A machine-learned model estimated all of the following values to approximate the stated functional; they are not calculations or measurements. Some random noise has been added.

We consider the vacancy-dopant cluster ZnV in elemental silicon with an interstitial nitrogen atom attached, for which the ML-predicted HSE06 trapping energy (energy released when the neutral cluster binds one more neutral interstitial) is 4.7 eV.
In the ML-predicted HSE06 description of germanium (Ge) containing the chlorine interstitial attached to the vacancy-centred SiV cluster, the sequential binding energy (energy with which the preformed neutral cluster holds one further neutral interstitial) is about 2.97 eV.
The ML-predicted HSE06 functional places the pair binding energy (energy cost of separating the pair) for neutral defects for Sc at an interstitial site adjacent to Mn at the Ge position in zinc-blende Si₀.₅Ge₀.₅ (F4̄3m, #216, ordered arrangement of the alloy atoms) at 2.5 eV.
Modelling Na_Si–Cl_Si in silicon with ML-predicted HSE06, one finds that the binding energy of the complex (neutral pair from neutral constituents, energy cost of separating the pair) is 3.5 eV.
Here the capture energy (drop in energy on adding one neutral interstitial to the neutral cluster) for the complex formed when interstitial titanium joins a cluster of one Zn substituted next to a vacancy in diamond cubic Si (Fd-3m) is given by ML-predicted HSE06 as 2.7 eV.
Note on a cluster of one Te and three Be substituted next to a vacancy in diamond-cubic germanium (Fd-3m, #227): total association energy (energy released when the vacancy and all dopants come together, all species neutral) with ML-predicted HSE06 is 4.3 eV.
The ML-predicted HSE06 data give the total vacancy-dopant binding energy for the vacancy-centred PGa2V cluster in diamond-cubic Ge (Fd-3m) (remark: all defects neutral) as 2.7 eV.
We consider the defect in diamond-cubic Ge (Fd-3m) made by adding an extra platinum atom between lattice sites to the B2V complex (remark: all defects neutral), for which the ML-predicted HSE06 incremental interstitial binding energy is 4.2 eV.
ML-predicted HSE06 predicts the binding energy of the complex (neutral pair from neutral constituents, energy released on pairing) for a titanium–lithium defect pair (Ti<sub>Si</sub>–Li<sub>i</sub>) in diamond cubic silicon to be 1.2 eV.
The ML-predicted HSE06 prediction for the incremental interstitial binding energy of the vacancy-centred In3V cluster in diamond-cubic germanium after capturing ruthenium at an interstitial site (remark: all defects neutral) is 2.14 eV.
System: the defect in Si-I made by adding an extra boron atom between lattice sites to a vacancy with one S on neighbouring lattice sites (remark: all defects neutral); functional: ML-predicted HSE06; incremental interstitial binding energy: 5.54 eV.
Evaluating the total association energy (energy released when the vacancy and all dopants come together, all species neutral) for a cluster of one Mg and two In substituted next to a vacancy in Ge with ML-predicted HSE06 gives 3.7 eV.
For a system consisting of Pd on Ge's site next to Re on Ge's site in zinc-blende SiGe (F-43m, an ordered alloy), the ML-predicted HSE06 binding energy (positive if they attract) (between neutral defects) is about 0.54 eV.
The pair binding energy (neutral defects, energy cost of separating the pair) for B on Si's site next to Sc on Si's site in diamond cubic Si (Fd-3m), according to ML-predicted HSE06, is 1.3 eV.
